These calculated values have been blurred a little, so none is exact.

Our approximate DFT-r2SCAN estimate of the binding energy (positive if they attract) (F_C(+3) + Si_C(0) → F_C–Si_C(+3)) for substitutional F on the C site paired with a Si-on-C antisite defect in 4H-silicon carbide is about 0.1 eV.
For a system consisting of substitutional Al on the Mg site paired with an O vacancy in magnesia, the approximate PBE0 binding energy (positive if they attract) (Al_Mg(+1) + v_O(+2) → Al_Mg–v_O(+3)) is -0.94 eV.
Method: approximate DFT-HSE06; property: binding energy (positive if they attract) (Fermi level at mid-gap); structure: an Al substitutional paired with a lattice vacancy in germanium (remark: Al_Ge–v_Ge(-2) may not be converged); value: about 0.37 eV.
This section concerns substitutional W on the Hf site paired with H at an interstitial site in HZO (Pc, monoclinic, ordered arrangement of the alloy atoms), whose binding energy (positive if they attract) (Fermi level at the host's own trapped hole's level) in approximate DFT-HSE06 is -0.45 eV.
For substitutional Al on the Hf site paired with substitutional Sc on the Hf site in monoclinic hafnia (P2_1/c, monoclinic) (remark: the host may rearrange around Al_Hf–Sc_Hf(0)), the binding energy (positive if they attract) (Al_Hf(0) + Sc_Hf(0) → Al_Hf–Sc_Hf(0)) at the approximate DFT-HSE06 level of theory is about 1.98 eV.
The approximate DFT-HSE06 functional places the binding energy (positive if they attract) (Fermi level at mid-gap) for a C-on-Si antisite defect paired with substitutional N on the C site in 3C-silicon carbide at about 0.27 eV.
The approximate DFT-HSE06 result for the binding energy (positive if they attract) (Nb_Sn(+1) + Sb_Sn(+1) + e⁻ → Nb_Sn–Sb_Sn(+1)) of substitutional Nb on the Sn site paired with substitutional Sb on the Sn site in rutile stannic oxide is 0.0 eV.
In this work, the binding energy (positive if they attract) (Ge_Zr(0) + v_Zr(0) → Ge_Zr–v_Zr(0)) for substitutional Ge on the Zr site paired with a Zr vacancy in monoclinic zirconium dioxide (remark: the host may rearrange around Ge_Zr–v_Zr(0); the host may rearrange around v_Zr(0); v_Zr can rearrange into a lower defect) at the approximate DFT-r2SCAN level is about 0.6 eV.
Evaluating the binding energy (positive if they attract) (P_Si(-1) + O_i(-2) → P_Si–O_i(-3)) for substitutional P on the Si site paired with O at an interstitial site in beta-silicon nitride (P6_3/m, hexagonal) (remark: the host may rearrange around P_Si–O_i(-3); the host may rearrange around O_i(-2)) with approximate DFT-HSE06 gives about 0.31 eV.
Property: binding energy (positive if they attract) (C_B(+1) + v_B(-1) → C_B–v_B(0)); system: substitutional C on the B site paired with a B vacancy in cubic boron nitride; approximate PBE0 value: 1.27 eV.
